We used a machine-learned model to estimate what the named method would give for every value below; these are not calculations or measurements. Some random noise has been added.

The table lists the estimated HSE06 complex binding energy (sum of the two neutral formation energies minus that of the neutral pair) for the Pd_i defect and Au at an interstitial site side by side in Ga2O3 (C2/m) as about 2.18 eV.
The pair stabilization energy (energy saved by combining two neutral defects into a neutral complex) that estimated HSE06 assigns to a single N interstitial as a nearest neighbour of the Te_O substitutional defect in ZrSiO4 (I41/amd) is 2.0 eV.
Property: binding energy; system: a complex of substitutional S on the N site and O substituting for N at nearest-neighbour separation in bulk hexagonal BN (remark: all defects neutral); estimated HSE06 value: 2.0 eV.
We consider an extra Mn atom between lattice sites paired with substitutional Au on the Zr site at nearest-neighbour distance in zircon, ZrSiO4, for which the estimated HSE06 defect-pair binding energy (all species neutral, positive for attraction) is 5.1 eV.
